Neural-network predictions for real and hypothetical materials (not calculations).

crystal	symmetry	system	functional	remark	result
Ge7O2Se12	C2	-	ML-HSE06	-	predicted band gap 2.27 eV
CaRuIrAs2	I-4m2	-	ML-r2SCAN	-	bulk modulus 95 GPa
C14H16CdN10O8	P-1	-	ML-r2SCAN+rVV10	-	mean electron mass 10.5 m_e
Ga3PdPt	Pnma	(212) surface plane	ML-r2SCAN	-	work function 4.45 eV
AlO4Sb	F-43m	-	ML-r2SCAN	without LO-TO splitting	top optical phonon 1005 cm-1
SbSeSi8Ti6	Imm2	(011) surface plane	ML-BEEF-vdW, on RPBE's structures	-	adsorption energy of CO by BEEF-vdW -1.23 eV
Al2Ga4Mg3	C2/m	-	ML-r2SCAN	-	energy of formation -0.09 eV/atom
Ag4Mg2S	C2/m	-	ML-r2SCAN	-	plasma frequency 4.69 eV
Al0.0625Ga0.9375As0.5625Sb0.4375/In0.5625Ga0.4375As0.8125Sb0.1875 interface, (001) orientation, at the in-plane lattice constant of AlSb	-	-	ML-HSE06 + spin-orbit coupling	this method failed a lab check	hole barrier from the first layer into the second 0.18 eV
AlTiZn	Imma	(011) surface plane	ML-PBEsol	-	surface energy 1.82 J/m2
MgP4Si2Zn	I-4	phosphorus vacancy (VP)	ML-DD-RSH-CAM	further charges may be stable	transition level above valence band (+1/0) 1.05 eV
CaCuSb	P4/nmm	-	ML-r2SCAN	-	energy of formation -0.74 eV/atom